Estimates, from a fitted model

Columns: ML-estimated volume per atom [Å³]; ML-estimated Debye temperature [K]; ML-estimated heat conductivity [W/(m K)]; ML-estimated highest phonon frequency [cm^-1]
CsCo2F5, 15.72 298 1.7 511
GdP2, 20.4 345 2.9 414
monoclinic Li2NiF6 (P2_1/c), 10.08 432 3.0 665
KB6S4Br6O8, 20.6 199 2.1 1553
Ba3Co2O5, 17.29 300 1.9 582
Na3Al6ClO10, 13.99 538 3.6 894
Sc2MnSe5Cl2O13, 15.88 302 1.8 857
Yb4Ge2S3O7, 14.38 361 3.3 666
O18H30MnS4, 9.23 343 1.4 3272
Pr2MnZn2S2O5, 15.02 353 2.4 610
KYP4S12, 24.8 222 1.4 605
Ba0.7Ni0.3As2O4, 15.94 278 1.7 840
orthorhombic Sr3B7HO13 (Pca2_1), 10.93 463 2.3 2132
InBr2.99Cl0.01, 30.6 133 1.0 226
Ba2Co0.8Ni0.2O6H6, 10.79 309 1.5 3548
Na2MgGeC6N6, 17.18 286 2.6 2026
FeS4Cl4F3, 23.1 173 1.5 673
NaCeSi2, 22.9 313 2.4 412
orthorhombic Pr3O2Br3 (C222_1), 24.8 207 1.6 417
Tb2Ga6Al4Ti, 18.08 358 19 334
LuAsO, 16.53 281 6.2 517
KGd0.1Y0.9W2O8, 13.18 327 3.1 928
FeBi6P3O6, 19.26 199 1.2 726
cubic Pr2Cd3Si3O12 (Ia-3d), 12.72 417 2.2 939